{"formula": "Hg0.25Zn0.75S/GaAs on GaAs(001)", "xc": "ML-HSE06 with spin–orbit coupling", "remark": "this method failed a lab check", "electron barrier from the first layer into the second [eV]": 0.30}
{"formula": "In₀.₁₈₇₅Al₀.₆₂₅Ga₀.₁₈₇₅As/Al₀.₆₈₇₅Ga₀.₃₁₂₅As₀.₈₁₂₅Sb₀.₁₈₇₅ heterojunction, pseudomorphic on InAs(001)", "xc": "ML-HSE06 with spin–orbit coupling", "remark": "this method failed a lab check", "electron barrier from the first layer into the second [eV]": 0.12}
{"formula": "InₓGa₁₋ₓAs (x = 0.75)/InₓGa₁₋ₓAs (x = 0.875) heterojunction, pseudomorphic on GaAs(110)", "xc": "ML-HSE06 with spin–orbit coupling", "remark": "this method failed a lab check", "electron barrier from the first layer into the second [eV]": -0.04}
{"formula": "In0.0625Ga0.9375As/In0.75Al0.25P on GaAs(001)", "xc": "ML-HSE06 with spin–orbit coupling", "remark": "this method failed a lab check", "electron barrier from the first layer into the second [eV]": 0.29}
{"formula": "ZnTe/InₓGa₁₋ₓP (x = 0.6875) heterojunction, pseudomorphic on GaAs(001)", "xc": "ML-HSE06 with spin–orbit coupling", "remark": "this method failed a lab check", "electron barrier from the first layer into the second [eV]": -0.70}
{"formula": "InAs₁₋ₓPₓ (x = 0.375)/Zn₀.₅Cd₀.₅Se₀.₅₆₂₅Te₀.₄₃₇₅ heterojunction, pseudomorphic on In₀.₂₃₂₅Ga₀.₇₆₇₅As(001)", "xc": "ML-HSE06 with spin–orbit coupling", "remark": "this method failed a lab check", "electron barrier from the first layer into the second [eV]": 0.51}
{"formula": "In0.125Al0.5Ga0.375As/In0.3125Ga0.6875As on InP(001)", "xc": "ML-HSE06 with spin–orbit coupling", "remark": "this method failed a lab check", "electron barrier from the first layer into the second [eV]": -0.60}
{"formula": "In0.5625Ga0.4375As/In0.1875Ga0.8125As0.0625P0.125Sb0.8125 on GaAs0.3125Sb0.6875(001)", "xc": "ML-HSE06 with spin–orbit coupling", "remark": "this method failed a lab check", "electron barrier from the first layer into the second [eV]": 0.64}
{"formula": "In₀.₈₁₂₅Ga₀.₁₈₇₅As₀.₆₈₇₅P₀.₃₁₂₅/AlAs₁₋ₓPₓ (x = 0.25) heterojunction, pseudomorphic on In₀.₂₅Ga₀.₇₅As(001)", "xc": "ML-HSE06 with spin–orbit coupling", "remark": "this method failed a lab check", "electron barrier from the first layer into the second [eV]": 0.44}
{"formula": "Ge/ZnS₁₋ₓSeₓ (x = 0.375) heterojunction, pseudomorphic on Zn₀.₆₈₇₅Cd₀.₃₁₂₅S(001)", "xc": "ML-HSE06 with spin–orbit coupling", "remark": "this method failed a lab check", "electron barrier from the first layer into the second [eV]": 0.14}
{"formula": "GaSb/InₓGa₁₋ₓSb (x = 0.75) heterojunction, pseudomorphic on In₀.₀₆₂₅Al₀.₄₃₇₅Ga₀.₅As₀.₅Sb₀.₅(001)", "xc": "ML-HSE06 with spin–orbit coupling", "remark": "this method failed a lab check", "electron barrier from the first layer into the second [eV]": -0.38}
{"formula": "Cd0.8125Mg0.1875S0.8125Te0.1875/In0.4375Ga0.5625As on InAs(110)", "xc": "ML-HSE06 with spin–orbit coupling", "remark": "this method failed a lab check", "electron barrier from the first layer into the second [eV]": -0.53}